Estimated by a model fitted to DFT

crystal; functional; remark; W_sep [J m-2]
orthorhombic TiB(001)/rhombohedral HgIn(011̄2); surrogate r2SCAN+rVV10; -; 2.47
cubic Ag(110)/tetragonal Ta₂Se(001); surrogate r2SCAN+rVV10; -; 0.88
P63/mmc AuSn(10-10) on Fd-3m NdPt2(100); surrogate r2SCAN+rVV10; -; 2.46
cubic Th(110)/rhombohedral AgScO₂(011̄2); surrogate r2SCAN+rVV10; this method failed a lab check: work of separation; 2.47
hexagonal NbN(101̄0)/orthorhombic Rb₂P₃(111); surrogate r2SCAN+rVV10; this method failed a lab check: work of separation; 0.78
cubic Pd₃Sn(110)/tetragonal SrAu₂O₄(110); surrogate r2SCAN+rVV10; this method failed a lab check: work of separation; 2.42
hexagonal TaB₂(101̄2)/tetragonal AgAlSe₂(101); surrogate r2SCAN+rVV10; this method failed a lab check: work of separation; 2.15
Pm-3m Sc3InN(100) on I4/mcm Hf2Si(001); surrogate r2SCAN+rVV10; -; 3.23
tetragonal La₂BiO₂(101)/orthorhombic YGe(010); surrogate r2SCAN+rVV10; -; 1.63
cubic TmTl(110)/orthorhombic RuSb₂(110); surrogate r2SCAN+rVV10; this method failed a lab check: work of separation; 1.78
orthorhombic Ru₅Si₃(010)/cubic SrO(100); surrogate r2SCAN+rVV10; this method failed a lab check: work of separation; 1.16
cubic Ni(111)/trigonal Ta₂C(011̄1); surrogate r2SCAN+rVV10; -; 4.23
tetragonal BaWO₄(001)/tetragonal AgLaOS(001); surrogate r2SCAN+rVV10; -; 0.7
cubic K₂PtCl₆(110)/cubic BeTe(110); surrogate r2SCAN+rVV10; -; 0.2
hexagonal Nb₃Se₄(112̄0)/trigonal La₂O₃(0001); surrogate r2SCAN+rVV10; this method failed a lab check: work of separation; 0.75
cubic YAg(110)/orthorhombic Cu₃Ge(001); surrogate r2SCAN+rVV10; -; 2.51
HfO₂(100) (Pca2₁)/cubic CaTe(100); surrogate r2SCAN+rVV10; -; 0.59
cubic RhSi(110)/hexagonal Tl(101̄0); surrogate r2SCAN+rVV10; -; 1.32
Pm-3n Nb3Ge(100) on Fd-3m LaNi2(100); surrogate r2SCAN+rVV10; -; 3.87
cubic YPt₃(110)/hexagonal Ta₂AlC(0001); surrogate r2SCAN+rVV10; -; 5.48
hexagonal BaAg₅(0001)/trigonal CaMg₂As₂(0001); surrogate r2SCAN+rVV10; this method failed a lab check: work of separation; 1.03
hexagonal Tb(0001)/cubic NiSi₂(111); surrogate r2SCAN+rVV10; -; 3.8
Cmcm SrSn(111) on Fm-3m BaSe(100); surrogate r2SCAN+rVV10; this method failed a lab check: work of separation; 0.45
interface between Fe(110) and N-terminated tungsten carbide-structured TaN(101̄2); surrogate r2SCAN+rVV10; this method has passed no lab check, and failed one on pairs that react; 3.15
I4/mcm Cr5B3(112) on P63/m Sr3GaN3(0001); surrogate r2SCAN+rVV10; this method failed a lab check: work of separation; 2.66
Sr(001) on C(111) (diamond structure); surrogate r2SCAN+rVV10; this method failed its lab check; 1.25
cubic K₃OI(110)/cubic K₂O(110); surrogate r2SCAN+rVV10; -; 0.4
cubic Cu(111)/tetragonal Hf₅Te₄(110); surrogate r2SCAN+rVV10; -; 1.71
Pm-3m Ti3InN(100) on Fm-3m ZrC(100); surrogate r2SCAN+rVV10; -; 2.71
tetragonal TaTe₄(110)/cubic Ba₃SnO(110); surrogate r2SCAN+rVV10; -; 1.23
tetragonal MnPt(110)/cubic Mo(110); surrogate r2SCAN+rVV10; -; 4.37
cubic TmAu(111)/cubic LiTl(111); surrogate r2SCAN+rVV10; -; 2.1